1. NaBr (100) [Fm-3m] covered by Ca₂SiO₄ (010) [Pnma], lattice match 2: ML-r²SCAN+rVV10 (remark: this method failed a lab check) interface separation energy 0.63 J/m²
2. NiGa₃O₃ in #1: ML-HSE predicted electronic band gap 0.00 eV
3. SrW₂Ga₃ in #140: ML-r²SCAN predicted electronic band gap 0.00 eV
4. Bi₂OS₂ in #129, point defect Neᵢ: an ML model of the study of a defect (r²SCAN+rVV10, against HSE06's band edges) (remark: further charges may be stable) defect formation energy at mid-gap under the most favorable growth conditions 1.23 eV
5. ZrO₂–TiO₂–BaO glass (63 mol% ZrO₂, 22 mol% TiO₂, 15 mol% BaO): ML-r²SCAN+rVV10 (remark: a learned potential made the glass) formation energy -3.57 eV per atom
6. Li₂Cd₅O₅ in #38: ML-r²SCAN modulus of rigidity (G) 28.1 GPa
7. ZnTiTa₂O₈ in #3: ML-r²SCAN (remark: without LO-TO splitting) highest phonon wavenumber at q = 0 (without LO–TO splitting) 864 cm-1
8. a-SiO₂/a-HfO₂ interface with Nd–Lu oxide interlayer (cation ratio 75:25): ML-r²SCAN (remark: a learned potential made the glass; this method failed a lab check; the HfO2 is largely crystalline) threshold-voltage change (ΔVTH) -0.497 V
9. TaIr/6H-SiC (0001) metal-semiconductor junction: ML-r²SCAN with HSE06 band edges (remark: this method failed a lab check) n-type Schottky barrier 0.90 eV
10. In₂O₃-Y₂O₃ glass (molar ratio 93:7): ML-r²SCAN (remark: a learned potential made the glass) static dielectric constant ε0 16.2
11. CuCa2GaS4 in Cm, (11-1) surface: ML-r²SCAN γ_surf 0.51 J/m²
12. interface of In₀.₀₆₂₅Al₀.₉₃₇₅P with GaAs₀.₈₇₅P₀.₁₂₅, pseudomorphic on GaAs₀.₅P₀.₅(110): ML-HSE06 with spin–orbit coupling (remark: this method failed a lab check) conduction band offset (GaAs₀.₈₇₅P₀.₁₂₅ relative to In₀.₀₆₂₅Al₀.₉₃₇₅P) 0.41 eV
13. La₃Au₄ in #71: ML-r²SCAN formation energy -0.88 eV per atom
14. Si₀.₉Ca₀.₁O₁.₉/monolayer MoTe₂ insulator-semiconductor interface: ML-r²SCAN with hybrid band edges (remark: a learned potential made the glass; this method failed a lab check) conduction-band offset ΔEc (Si₀.₉Ca₀.₁O₁.₉ minus MoTe₂) 2.25 eV
15. crystalline Zr₃ScN₄ in contact with ZrO₂: ML-r²SCAN (remark: a learned potential made the glass; this method failed a lab check) Φm,eff 3.44 eV
16. TlAgBe2Lu2Se4S2 in I222: ML-r²SCAN modulus of rigidity (G) 30.5 GPa